{"compound": "La2AgRh", "space_group": "Pmn21", "method": "ML-r2SCAN", "predicted E_g [eV]": 0.0}
{"compound": "Ca2GaPO6", "space_group": "R3, rhombohedral", "system": "at 300 K", "method": "ML-r2SCAN", "monoisotopic lattice thermal conductivity [W m⁻¹ K⁻¹]": 4}
{"compound": "Ti7CrC8", "space_group": "Fm-3m, cubic", "method": "ML-r2SCAN", "predicted E_g [eV]": 0.0}
{"compound": "GeC", "space_group": "P63mc, hexagonal", "system": "Sn substituting for Ge", "method": "ML-r2SCAN with HSE06 band edges", "remark": "further charges may be stable", "(+/0) defect level above the top of the valence band [eV]": 0.0}